Estimated by a model fitted to DFT

formula  system  functional  rate-limiting migration barrier [eV]
SiC  Cu_i [0], 3C  ML-HSE06  1.5